Rough figures, taken from calculations and perturbed at random

When a complex of a barium atom occupying a hafnium site and substitutional lanthanum on the hafnium sublattice in monoclinic HfO2 in P21/c is calculated with approximate HSE06 (remark: the host may rearrange around Ba_Hf–La_Hf(0); the host may rearrange around Ba_Hf(0)), the neutral complex dissociation energy is 0.43 eV.
When the As_N-Mg_Ga complex in hexagonal GaN is calculated with approximate HSE06 (remark: As_N–Mg_Ga can rearrange into a lower defect), the complex binding energy with E_F at the conduction band's bottom is 0.18 eV.